All results below come from a machine-learned surrogate that estimates what the named method would give; none is a calculation or measurement. Some random noise has been added.

Within estimated r2SCAN, the segregation energy (minimum dopant energy over interface sites minus its energy within the semiconductor) for an extra B atom between lattice sites at an interface site in the Ir/SiGe(110) stack (remark: an idealized interface) comes to -2.7 eV.
With estimated r2SCAN, the dopant segregation energy (best interface site relative to the semiconductor interior, negative if the interface is preferred) for substitutional Sn on the Si site at the interface between amorphous Sc0.6La0.4O1.5 and Si(001) (remark: an idealized interface; a learned potential made the glass) is about 0.01 eV.
At the estimated r2SCAN level, the segregation energy (negative when the best interface site is more stable than a site inside the semiconductor) for one Ni atom in an interstitial position sitting between the Rh (fcc) film and the Si(111) surface (remark: an idealized interface) is -1.86 eV.
In the estimated r2SCAN description of interstitial Ti at the interface that Si(111) forms with TaN (rock salt) (remark: an idealized interface), the segregation energy (dopant energy at the best interface site minus that inside the semiconductor) is -2.28 eV.
System: substitutional Sb at the boundary between Si(001) and a film of ScCu (relaxed from COD 1523972) (remark: an idealized interface); functional: estimated r2SCAN; segregation energy (final minus initial energy as the dopant leaves the semiconductor interior for the best interface site): -0.31 eV.
The estimated r2SCAN result for the bulk-to-interface transfer energy (dopant energy at the best interface site minus that in the semiconductor) of P on the Si sublattice at the Os/Si(001) interface (remark: an idealized interface) is -0.7 eV.
